A fitted model's guesses for possibly hypothetical materials (not first-principles results)

With ML-DFT-r2SCAN, we obtain for ZrO2 with a Ru3Hf metal gate, interfacial oxygen 7 nm⁻² (remark: a learned potential made the glass; this method failed a lab check) an effective work function of the metal on the dielectric of 4.56 eV.
With an ML model of a dielectric-dependent hybrid + SOC, we obtain for the SrHfO3/LaScO3 interface on a (001) PrScO3 substrate (remark: this method failed a lab check) a barrier height for electrons going from SrHfO3 to LaScO3 of 0.32 eV.